README: all listed values are machine-learned estimates of what the stated method would give and should not be cited as calculations or measurements. Some random noise has been added.

Turning to MgO with substitutional N on the O site sitting right next to the S_i defect, the estimated HSE06 pair binding energy (neutral charge states, negative if unbound) amounts to about 0.7 eV.
The estimated r2SCAN+rVV10 relaxed interfacial work of separation for an interface holding O at 3/4 monolayer coverage between Ir(001) and RuB2(110) (ruthenium diboride structure) (remark: this method has passed no lab check, and failed one on pairs that react) is about 1.4 J/m².
For a single Sc interstitial where amorphous Y0.6B0.4O1.5 meets Si(001) (remark: an idealized interface; a learned potential made the glass), the interface segregation energy (lowest-energy interface site minus semiconductor bulk site) at the estimated r2SCAN level of theory is -2.7 eV.
Estimated HSE06 pair binding energy (neutral charge states, negative if unbound) for the Be-on-Mo substitution directly beside an extra Cu atom on the monolayer in monolayer MoSe2: 2.68 eV.
Estimated HSE06 | a single N interstitial adjacent to C substituting for N in BN (F-43m) | neutral complex binding energy | 2.5 eV
Modelling a film of La(001) on wurtzite-type GaN(11-20) with 2.6 S atoms per square nanometre at the interface (remark: not checked against measurements) with estimated r2SCAN, one finds that the work of separation after relaxation is 2.0 J/m2.
We consider a defect pair in InGaZnO4 with the O monovacancy next to substitutional Ti on the In site, for which the estimated HSE06 neutral complex binding energy is -0.3 eV.
Here the work of separation (relaxed, with the impurity staying on whichever surface gives the lower energy) for the Au(111)/BeO(11-20) (wurtzite structure) interface with 0.93 ML of C (remark: not checked against measurements) is given by estimated r2SCAN as 0.1 J/m2.
If you need the defect-pair binding energy for a complex of Ta occupying one Si site and a single Pd interstitial at nearest-neighbour separation in SiGe (F-43m) (remark: all defects neutral), estimated HSE06 gives about 1.5 eV.
Within estimated HSE06, the pairing energy (isolated neutral defects minus neutral pair, positive if bound) for interstitial S captured by a single La vacancy in rhombohedral LaAlO3 comes to about 4.89 eV.
Entry for an interstitial Cl atom at the junction of YRh2 and SiGe(001) (remark: an idealized interface): estimated r2SCAN segregation energy (best interface site versus semiconductor bulk, negative values favour pile-up) = about -2.9 eV.
With the estimated r2SCAN functional, the bulk-to-interface segregation energy for Na at an interstitial site at the interface that Si(111) forms with Pd5In3 (remark: an idealized interface) works out to -2.63 eV.
If estimated HSE06 is used for the first-neighbour pair formed by a single Zr interstitial and a single Si vacancy in SiGe, the resulting neutral-state binding energy is 2.9 eV.
The estimated HSE06 result for the neutral complex binding energy of BAs containing a vacancy on the B sublattice and one Cu atom in an interstitial position as nearest neighbours is about 3.9 eV.
